Values estimated by a neural network (not first-principles results)

Calculations on the (21-32) surface of YPd3Au2 (space group P6/mmm) with ML-DFT (r2SCAN) yield a surface energy σ of 1.30 J/m2.

Calculations on Cs4HfO4(001) (space group #72) (from the bulk band edges) with ML-r2SCAN+rVV10 yield an ionisation energy of 2.50 eV.

Calculations on Pt3Au2 (space group I-43m) with ML-DFT (r2SCAN) yield a resistivity ρ at 300 K of 15.6 uOhm cm.

With ML-r2SCAN+rVV10 with HSE06 band edges, we obtain for Sb_Rb in Rb5AuSb2 (space group #166) (remark: further charges may be stable) an acceptor ionization energy (-/0) of 1.19 eV.

Calculations on CaNiSn(101) (space group #62) with ML-DFT (r2SCAN) yield a work function Φ of 2.85 eV.

Calculations on Cd4HgSe5(11-20) (space group #160) (from the bulk band edges) with ML-DFT (r2SCAN) yield an ionisation energy of 5.76 eV.

Calculations on Bi5V2O12 (space group C2) with ML-r2SCAN+U yield a predicted energy gap of 1.29 eV.

Calculations on Vac_Ba in BaHfWO6 (space group #19) with ML-hybrid DFT (HSE06) (remark: further charges may be stable) yield a trap level Et − Ev (0/+) of 1.24 eV.

Calculations on vanadium substituting for manganese in Ba6Mn5O16 (space group #64) with ML-r2SCAN with HSE06 band edges (remark: further charges may be stable) yield a trap level Et − Ev (0/+) of 1.99 eV.

Calculations on melt-quenched amorphous Ga0.44Y0.24Zr0.23Ti0.09O1.66 with ML-DFT (r2SCAN) (remark: a learned potential made the glass) yield an εs of 17.3.

Calculations on Ca2Ge3O8 (space group #12) (temperature: 300) with ML-DFT (r2SCAN) yield a Tr(κL)/3 of the isotopically pure material at 300 K (BTE, r2SCAN functional) of 8.3 W/m-K.

With ML-DFT (r2SCAN), we obtain for a-Ni0.63Zr0.25Ti0.12 (remark: a learned potential made the glass) an energy of formation ΔEf of -0.32 eV per atom.

Calculations on BaSrCaSeO6 (space group #216) with ML-DFT (r2SCAN) yield an elastic shear modulus of 70 GPa.

With ML-r2SCAN+rVV10, we obtain for Hg4ZnTeS4 (space group I-4m2) a ΔHf of -0.30 eV per atom.

Calculations on SrZnGa2Sn (space group #44) with ML-DFT (r2SCAN) yield a bare plasma frequency ωpl of 4.28 eV.

Calculations on the Sn2Sb2Se5 homobilayer with ML-r2SCAN+rVV10 (remark: this method failed a lab check) yield a work of adhesion of 0.324 J/m2.

With ML-DFT (r2SCAN), we obtain for BaHg2TeSe3 (space group #41) an effective mass of holes of 0.79 m_e.

Calculations on melt-quenched amorphous Se0.42As0.31Sb0.18S0.09 with an ML model of a learned potential yield a mass per unit volume of 4.50 g/cm^3.

Calculations on melt-quenched amorphous Se0.58Sb0.27Ge0.09S0.06 with an ML model of a learned potential yield a mass per unit volume of 4.73 g/cm^3.

Calculations on amorphous Sb80Hf8Y6B6 oxynitride with 22% N with ML-r2SCAN with HSE06's shift (remark: a learned potential made the glass; this method failed a lab check) yield a predicted band gap energy by the Tauc method of 3.08 eV.

Calculations on neutral Vac_Y in Y2Co2Sn (space group #71) (yttrium-rich environment) with ML-DFT (r2SCAN) yield a ΔEf of 2.53 eV.

With ML-r2SCAN with HSE06 band edges, we obtain for Nb2Se3 on ZnO(000-1) (remark: this method failed a lab check) an n-type barrier height of 0.70 eV.

Calculations on La4PdO7(112) (space group #2) with ML-DFT (r2SCAN) yield an ionisation energy of 4.69 eV.

Calculations on MgSc2TeS6 (space group #15) with ML-DFT (r2SCAN) yield a ΔHf of -1.37 eV per atom.